Q: What does ML-DFT (r2SCAN) give for the (1 1 0) tetragonal SrPbSc2Ge8N14 surface in No. 81?
A: The surface formation energy is 1.48 J/m².

Task: estimate the ML-DFT (r2SCAN) result for monoclinic Cs2In2O3(O2) in No. 5.
Answer: electron effective mass 0.61 m0

Task: estimate the ML-r²SCAN+rVV10 result for triclinic K2Al12TlSb12Br3 in No. 2.
Answer: heat of formation -0.43 eV per atom

Task: estimate the ML-hybrid DFT (HSE06) result for Cl_O in triclinic C9H10N2O5 in No. 2 (remark: further charges may be stable).
Answer: E(1+/0) - E_VBM 1.56 eV

Q: What does ML-r²SCAN+rVV10 with HSE06 band edges give for F_Se in tetragonal CuInGeSe4 in No. 82 (growth conditions giving the lowest defect formation energy) (remark: further charges may be stable)?
A: The formation energy for E_F in the middle of the band gap is 1.43 eV.

Q: What does ML-DFT (r2SCAN) give for amorphous Zn10Se90 (remark: a learned potential made the glass)?
A: The static dielectric constant is 9.5.

Q: What does an ML model of a learned potential give for amorphous Si79Mg21 oxynitride with 34% N?
A: The ρ is 2.66 g/cm³.

Q: What does ML-HSE06 + SOC give for ZnS0.625Te0.375/Si0.875Ge0.125 on Ge(110) (remark: this method failed a lab check)?
A: The conduction band discontinuity ΔE_c (positive if higher in Si0.875Ge0.125) is -0.39 eV.